Machine-learning estimates (not calculations).

We ran ML-r²SCAN with HSE06 band edges on a tin-on-arsenic substitution ($\mathrm{Sn_{As}}$) in As1 Au1 O3 (space group No. 52) (remark: further charges may be stable) and found that its donor level (1+/0) above E$_{v}$ is 0.34 eV.
When a native scandium interstitial ($\mathrm{Sc_{i}}$) in Sc2 Te3 (space group No. 148) is calculated with ML-hybrid DFT (HSE06) (remark: further charges may be stable), the donor level (1+/0) above E$_{v}$ is 0.75 eV.
We ran ML-r²SCAN with HSE06 band edges on hydrogen in an interstitial position ($\mathrm{H_{i}}$) in Cu1 K2 Se4 V1 (space group No. 70) (remark: further charges may be stable) and found that its donor level (1+/0) above E$_{v}$ is 0.78 eV.
When interstitial F in Cs2NaScF6 (space group Fm-3m) is calculated with ML-r²SCAN with HSE06 band edges (remark: further charges may be stable), the donor level (1+/0) above E$_{v}$ is 1.20 eV.
We ran ML-hybrid DFT (HSE06) on a native arsenic interstitial ($\mathrm{As_{i}}$) in chalcopyrite BeGeAs$_{2}$ (remark: further charges may be stable) and found that its donor level (1+/0) above E$_{v}$ is 0.38 eV.
We ran ML-DD-RSH-CAM on a bromine-on-selenium substitution ($\mathrm{Br_{Se}}$) in Dy3 In1 Se6 (space group No. 58) (remark: further charges may be stable; 4f levels left out) and found that its donor level (1+/0) above E$_{v}$ is 1.47 eV.
When interstitial Se in ScIn3Se6 (space group Pm) is calculated with ML-hybrid DFT (HSE06) (remark: further charges may be stable), the donor level (1+/0) above E$_{v}$ is 0.46 eV.
We ran ML-DD-RSH-CAM on a tellurium-on-antimony substitution ($\mathrm{Te_{Sb}}$) in Bi1 O9 Sb3 (space group No. 11) (remark: further charges may be stable) and found that its donor level (1+/0) above E$_{v}$ is 3.74 eV.
We ran ML-hybrid DFT (HSE06) on a thulium-on-magnesium substitution ($\mathrm{Tm_{Mg}}$) in Mg1 O3 Zn2 (space group No. 44) (remark: further charges may be stable; 4f levels left out) and found that its donor level (1+/0) above E$_{v}$ is 3.17 eV.
We ran ML-r²SCAN+rVV10 with HSE06 band edges on a thulium-on-calcium substitution ($\mathrm{Tm_{Ca}}$) in Al2 Ca1 Te4 (space group No. 125) (remark: further charges may be stable; 4f levels left out) and found that its donor level (1+/0) above E$_{v}$ is 1.94 eV.
We ran ML-hybrid DFT (HSE06) on a magnesium-on-copper substitution ($\mathrm{Mg_{Cu}}$) in stannite Cu$_{2}$ZnSnS$_{4}$ (remark: further charges may be stable) and found that its donor level (1+/0) above E$_{v}$ is 1.11 eV.
When Te on Hg's site in Mg3HgTe4 (space group P-43m) is calculated with ML-DD-RSH-CAM (remark: further charges may be stable), the donor level (1+/0) above E$_{v}$ is 0.90 eV.